# Neural-network predictions

When Rb2Ac3TeSe4Br9 in I4/mmm, tetragonal is calculated with ML-r2SCAN+rVV10, the estimated band gap is 1.32 eV.
We ran ML-r²SCAN on La4VC5 in R-3m, rhombohedral and found that its estimated band gap is 0.00 eV.
When Sn2BNSe2 in C2 is calculated with ML-r2SCAN+rVV10, the estimated band gap is 0.65 eV.
When Li3NbO4 in Pmn2_1, orthorhombic is calculated with ML-PBEsol, the estimated band gap is 5.19 eV.
We ran ML-r²SCAN on Lu2MgO4 in Cmcm and found that its estimated band gap is 3.75 eV.
When C9H12N4S2 in Fdd2, orthorhombic is calculated with ML-r2SCAN+rVV10, the estimated band gap is 3.16 eV.
We ran ML-r²SCAN on Sc6VCo3Cu2 in Cmmm, orthorhombic and found that its estimated band gap is 0.00 eV.
When ordered Rb0.875Na0.125Ge in Pa-3, cubic is calculated with ML-r²SCAN, the estimated band gap is 1.69 eV.
When Mg9Al6InGa2 in P4/mmm, tetragonal is calculated with ML-r²SCAN, the estimated band gap is 0.00 eV.
When CaH3IO6 in R3, rhombohedral is calculated with ML-r2SCAN+rVV10, the estimated band gap is 3.51 eV.
When Cd7InAgS2O11 in P3m1, trigonal is calculated with ML-r²SCAN, the estimated band gap is 0.15 eV.
We ran ML-LDA on Nb4SiP4 in I4/m, tetragonal and found that its estimated band gap is 0.00 eV.
We ran ML-r²SCAN on Ba2CuS2Br2 in I4/mmm, tetragonal and found that its estimated band gap is 0.00 eV.
When YIrSc2 in Cmcm, orthorhombic is calculated with ML-r²SCAN, the estimated band gap is 0.00 eV.
When AlPaIn2O8 in Cmmm, orthorhombic is calculated with ML-r²SCAN, the estimated band gap is 1.04 eV.
When CdTeS in P3m1 is calculated with ML-r2SCAN+rVV10, the estimated band gap is 0.00 eV.
When Sr2Cr2CoP6Pd2Pt in R3, rhombohedral is calculated with ML-r²SCAN, the estimated band gap is 0.00 eV.
We ran ML-r²SCAN on Ba4Ca2Nb2RuAu2O17 in P6_3mc, hexagonal and found that its estimated band gap is 0.79 eV.
When AgNi2Ge2 in Pbam is calculated with ML-r²SCAN, the estimated band gap is 0.00 eV.
When FrKSnO3 in C2/c is calculated with ML-r2SCAN+U, the estimated band gap is 2.68 eV.
We ran ML-PBEsol on ScCo2Si3 in C2/m, monoclinic and found that its estimated band gap is 0.00 eV.
When WReCN in P6_3/mmc, hexagonal is calculated with ML-r²SCAN, the estimated band gap is 0.00 eV.
We ran ML-r²SCAN on Li8As2Te in Immm, orthorhombic and found that its estimated band gap is 1.74 eV.
We ran ML-r²SCAN on BaHf2CuAs4 in Cmcm, orthorhombic and found that its estimated band gap is 0.00 eV.